Neural-network predictions for materials that may not exist.

Within ML-r2SCAN, monoclinic Na<sub>2</sub>O<sub>7</sub>W<sub>2</sub> in C2, No. 5 is found to have a mean linear thermal expansion at 300 K of 17 ppm/K.
Within ML-r2SCAN, quasi-harmonic to first order, cubic BSc<sub>3</sub>Y in Pm-3m, No. 221 is found to have a mean linear thermal expansion at 300 K by r2SCAN of 8 10⁻⁶/K.